Estimates, from a fitted model

For each compound: ML-estimated average volume per atom [Å³]; ML-estimated total thermal conductivity [W/m·K]; ML-estimated melting temperature [K]; ML-estimated energy of formation [eV/at.]
YbSbGe2 23, 11.4, 1061, -0.50
K₃Li₃Sc₂F₁₂ (potassium lithium scandium fluoride) 13.9, 2.04, 1009, -3.6
Ba3La2H6Ru6O21 12.1, 1.44, 1277, -1.9
K6ZnCo2SiO8 16.7, 1.31, 1221, -1.9
NdIrO₄ (neodymium iridium oxide) 12.6, 3.75, 1717, -2.1
Cl₉S₄Ta₂Tl₅ 27, 0.439, 768, -1.2
WB0.96C0.04 10.2, 39.4, 2923, -0.36
Nb₀.₁V₅.₉S₁₃ (niobium vanadium sulfide) 17.7, 4.97, 1252, -0.9
GeLa₃RbS₇ 25, 0.89, 1600, -1.9
VCl2O 19.2, 2.15, 717, -1.8
AlBr₂C₉N₂Nb₅O₂ 15.9, 6.3, 1444, -0.68
H3La9B8O27 12.2, 2.73, 1687, -3.2
Ni₀.₉₃Cr₀.₀₇WO₄ (nickel chromium tungsten oxide) 10.7, 4.09, 1737, -2.0
N₉PSe 17.0, 2.81, 314, 0.63
Y5Sn5Al12Cr4Si6 18.8, 13.0, 1360, -0.41
AsF₇Sr 13.4, 1.45, 703, -2.9
RbHfMnF₇ (rubidium hafnium manganese fluoride) 15.0, 1.47, 1149, -3.6
VCr₀.₆Rh₁.₄C₂ (vanadium chromium rhodium carbide) 10.4, 10.5, 1808, -0.23
F₃₀MoSb₃Y₃ 15.0, 1.44, 610, -3.0
AlCdSbTe 31, 3.69, 1208, -0.39
GdRu₃S₁₀ (gadolinium ruthenium sulfide) 17.6, 4.61, 1320, -0.8
BeGe₃LiO₈ 11.5, 3.50, 1434, -2.2
ZnH8C12Se2Cl2O4 13.0, 1.92, 563, -0.31
KSbZr2Se6 29, 0.89, 1240, -1.2
Mg₀.₉₉Zn₀.₀₈Te (magnesium zinc telluride) 32, 4.15, 1376, -1.0
V₃InN (vanadium indium nitride) 13.1, 6.8, 1720, -0.60
B₂PrSi₂ (I4/mmm, #139) 14.6, 35.1, 1909, -0.55
Ca2CoCu2Te2O2 17.4, 1.80, 1391, -1.4
PtSb₂Sn (F4̄3m, #216) 25, 10.3, 1084, -0.43
H9PdC3SBrO 11.4, 1.70, 417, -0.28
Sr₁.₃₆La₀.₆₄RhO₄ (strontium lanthanum rhodium oxide) 13.9, 1.77, 1938, -2.5
intermetallic HoFe₆In₆ 17.4, 8.2, 1323, -0.12